{"formula": "TiZr3O8", "sg": "I-42m", "case": "Pt atom occupying a Zr lattice site (Pt_Zr), Δμ at the growth limit of lowest defect ΔHf", "xc": "ML-r2SCAN with HSE06 band edges", "remark": "further charges may be stable", "E_form (EF at midgap) [eV]": 1.5}
{"formula": "LaSb3Te6", "sg": "P21/m", "case": "native Te interstitial (Te_i), Δμ at the growth limit of lowest defect ΔHf", "xc": "ML-r2SCAN+rVV10 with HSE06 band edges", "remark": "further charges may be stable", "E_form (EF at midgap) [eV]": 1.3}
{"formula": "CaCuBiTe3", "sg": "Imm2", "case": "Te vacancy, in the growth that favours it most", "xc": "ML-r2SCAN+rVV10 with HSE06 band edges", "remark": "further charges may be stable", "E_form (EF at midgap) [eV]": 1.8}
{"formula": "Ac2LaRb3S6", "sg": "C2/m", "case": "F atom occupying a S lattice site (F_S), Δμ at the growth limit of lowest defect ΔHf", "xc": "ML-r2SCAN+rVV10 with HSE06 band edges", "remark": "further charges may be stable", "E_form (EF at midgap) [eV]": -0.2}
{"formula": "InAl2As3", "sg": "Cc", "case": "Sn on In's site, in the growth that favours it most", "xc": "ML-r2SCAN+rVV10 with HSE06 band edges", "remark": "further charges may be stable", "E_form (EF at midgap) [eV]": 0.2}
{"formula": "Be2Sn2As3P", "sg": "C2", "case": "N on As's site, in the growth that favours it most", "xc": "ML-r2SCAN+rVV10 with HSE06 band edges", "remark": "further charges may be stable", "E_form (EF at midgap) [eV]": 2.6}
{"formula": "ZrTi3GaSbO12", "sg": "Cm", "case": "F on O's site, in the growth that favours it most", "xc": "ML-r2SCAN with HSE06 band edges", "remark": "further charges may be stable", "E_form (EF at midgap) [eV]": -0.6}
{"formula": "Pb2TaO8Se2Br", "sg": "P21", "case": "O-on-Br antisite defect (O_Br), Δμ at the growth limit of lowest defect ΔHf", "xc": "ML-r2SCAN with HSE06 band edges", "remark": "further charges may be stable", "E_form (EF at midgap) [eV]": 1.2}
{"formula": "Ti2Sm2O5S2", "sg": "I4/mmm", "case": "N atom occupying an O lattice site (N_O), Δμ at the growth limit of lowest defect ΔHf", "xc": "ML-r2SCAN with HSE06 band edges", "remark": "further charges may be stable", "E_form (EF at midgap) [eV]": 1.3}
{"formula": "NbYO4", "sg": "C2/c", "case": "C atom occupying an O lattice site (C_O), Δμ at the growth limit of lowest defect ΔHf", "xc": "ML-r2SCAN with HSE06 band edges", "remark": "further charges may be stable", "E_form (EF at midgap) [eV]": 3.4}
{"formula": "CrCuCaS3", "sg": "P21/m", "case": "Cu-on-Cr antisite defect (Cu_Cr), Δμ at the growth limit of lowest defect ΔHf", "xc": "ML-r2SCAN+rVV10 with HSE06 band edges", "remark": "further charges may be stable", "E_form (EF at midgap) [eV]": 0.6}
{"formula": "SnO(CrO4)", "sg": "P212121", "case": "interstitial Sn, in the growth that favours it most", "xc": "ML-r2SCAN with HSE06 band edges", "remark": "further charges may be stable", "E_form (EF at midgap) [eV]": 0.5}
{"formula": "CdAg4Si2S7", "sg": "Cc", "case": "interstitial H atom (H_i), Δμ at the growth limit of lowest defect ΔHf", "xc": "ML-r2SCAN with HSE06 band edges", "remark": "further charges may be stable", "E_form (EF at midgap) [eV]": 1.4}
{"formula": "BaZn(SiO3)F2", "sg": "Cc", "case": "F vacancy, in the growth that favours it most", "xc": "ML-r2SCAN with HSE06 band edges", "remark": "further charges may be stable", "E_form (EF at midgap) [eV]": 0.4}
{"formula": "Nb2MgBa3O9", "sg": "P-3m1", "case": "Al atom occupying a Mg lattice site (Al_Mg), Δμ at the growth limit of lowest defect ΔHf", "xc": "ML-r2SCAN with HSE06 band edges", "remark": "further charges may be stable", "E_form (EF at midgap) [eV]": -1.4}
{"formula": "RuScAg2O5", "sg": "Pnma", "case": "missing Ag atom (v_Ag), Δμ at the growth limit of lowest defect ΔHf", "xc": "ML-r2SCAN with HSE06 band edges", "remark": "further charges may be stable", "E_form (EF at midgap) [eV]": 0.6}
{"formula": "Sr2GaNbO6", "sg": "Fm-3m", "case": "Nd on Ga's site", "xc": "an ML model of the study of a defect (r2SCAN, against HSE06's band edges, with one trapped carrier's self-interaction removed)", "remark": "further charges may be stable", "defect formation energy E_f (EF at midgap, most favorable chemical potentials) [eV]": 2.4}
{"formula": "Ag2MgGeS4", "sg": "I-4", "case": "Ga on Ge's site, in the growth that favours it most", "xc": "ML-r2SCAN with HSE06 band edges", "remark": "further charges may be stable", "E_form (EF at midgap) [eV]": 0.3}
{"formula": "MgAu2SiTe3S", "sg": "Cm", "case": "missing Te atom (v_Te), Δμ at the growth limit of lowest defect ΔHf", "xc": "ML-r2SCAN+rVV10 with HSE06 band edges", "remark": "further charges may be stable", "E_form (EF at midgap) [eV]": 1.7}
{"formula": "TiMg2O4", "sg": "P-1", "case": "Ti-on-Mg antisite defect (Ti_Mg), Δμ at the growth limit of lowest defect ΔHf", "xc": "ML-r2SCAN with HSE06 band edges", "remark": "further charges may be stable", "E_form (EF at midgap) [eV]": -2.5}
{"formula": "KAsF6", "sg": "R-3m", "case": "F vacancy, in the growth that favours it most", "xc": "ML-r2SCAN with HSE06 band edges", "remark": "further charges may be stable", "E_form (EF at midgap) [eV]": 1.0}
{"formula": "TiSnO4", "sg": "Cmmm", "case": "interstitial H", "xc": "an ML model of the study of a defect (r2SCAN, against HSE06's band edges, with one trapped carrier's self-interaction removed)", "remark": "further charges may be stable", "defect formation energy E_f (EF at midgap, most favorable chemical potentials) [eV]": -0.4}
{"formula": "Sb2OS2", "sg": "P-1", "case": "N atom occupying a Sb lattice site (N_Sb), Δμ at the growth limit of lowest defect ΔHf", "xc": "ML-r2SCAN+rVV10 with HSE06 band edges", "remark": "further charges may be stable", "E_form (EF at midgap) [eV]": 2.8}
{"formula": "RhBiSe", "sg": "P213", "case": "N atom occupying a Se lattice site (N_Se), Δμ at the growth limit of lowest defect ΔHf", "xc": "ML-r2SCAN with HSE06 band edges", "remark": "further charges may be stable", "E_form (EF at midgap) [eV]": 3.9}